# ML estimates

- Ni2Pd2Au (space group P4_2/nmc): ML-r2SCAN incompressibility 179 GPa
- SrCrTiO6 (space group P-1): ML-HSE06 high-frequency dielectric constant ε∞ 3.97
- In0.5Ga0.5As0.3125P0.6875/Al0.25In0.75P heterojunction on In0.5Ga0.5As(001): ML-HSE06 + spin-orbit coupling (remark: this method failed a lab check) VBO (In0.5Ga0.5As0.3125P0.6875 relative to In0.75Al0.25P) 0.33 eV
- Rb3NaGaSiF11 (space group Cm): ML-r2SCAN static relative permittivity 5.79
- CuAl2(101) on Si(110), fit 3: ML-r2SCAN+rVV10 (remark: this method failed a lab check) work of separation per unit area 2.25 J/m2
- Ca3GaSn3 (space group C2/m): ML-r2SCAN predicted VBM–CBM gap 0.00 eV
- Au(111) on WC-ended W2C(110) (ζ-Fe2N structure): ML-r2SCAN+rVV10 (remark: this method failed a lab check) interface separation energy 2.93 J/m2
- NdSI (space group R-3m): ML-HSE06 (remark: 4f levels left out) predicted VBM–CBM gap 3.24 eV
- LaP5O14 (space group Cm): ML-r2SCAN+rVV10 (remark: without LO-TO splitting) highest optical phonon frequency at Γ 1381 1/cm
- β-Al0.5In0.5GaO3/β-Al0.5In0.25Ga1.25O3 on β-Al0.75In0.5Ga0.75O3(010): an ML model of a dielectric-dependent hybrid + spin-orbit coupling (remark: this method failed a lab check) VBO (β-Al0.5In0.5GaO3 relative to β-Al0.5In0.25Ga1.25O3) 0.07 eV
- TlFe7Cu3Ag3CO16 (space group P3m1): ML-r2SCAN+U+rVV10 formation energy -1.15 eV per atom
- Os3Mg on a-Al2O3: ML-r2SCAN (remark: a learned potential made the glass) work per unit area to separate the interface without relaxation 2.08 J/m2
- Na6Si2P8H12Pt5 (space group P1), neutral V_H defect, hydrogen chemical potential at its upper limit: ML-r2SCAN formation enthalpy 0.72 eV
- RaMgTi2O6 (space group P4/mmm): ML-HSE06 with spin-orbit coupling where it matters, over all directions electron effective mass 0.77 mₑ
- Sr impurity in Pt at T = 750 K: ML-r2SCAN free energy of solute segregation to grain boundaries -1.47 eV
- TaMnW3O11 (space group Pnma): ML-r2SCAN+U shear modulus 89 GPa
- YPt3(111) on Tl(0001): ML-r2SCAN+rVV10 (remark: this method failed a lab check) work of separation per unit area 2.11 J/m2
- In2PdGeSb2O12 (space group P-1): ML-r2SCAN+rVV10 formation energy -1.56 eV per atom
- Tl5Se2I (space group I4/mcm): ML-r2SCAN and r2SCAN+rVV10 static relative permittivity 34.6
- LiFeIO4Cl (space group P21/m): ML-HSE06 predicted VBM–CBM gap 3.47 eV
- K2TlIn3O6 (space group C2/m): ML-r2SCAN electron effective mass 0.52 mₑ
- melt-quenched amorphous Si48Ga35Ge17: ML-r2SCAN+D3 (remark: a learned potential made the glass) formation energy -0.45 eV per atom
- CuAu(101) on a Sc2O3(110) (bixbyite type) substrate: ML-r2SCAN+rVV10 with HSE06 band edges n-type SBH 2.69 eV
- amorphous Hf69Co25Ti6 oxide: ML-r2SCAN+rVV10 (remark: a learned potential made the glass) mass density ρm 8.54 g/cm3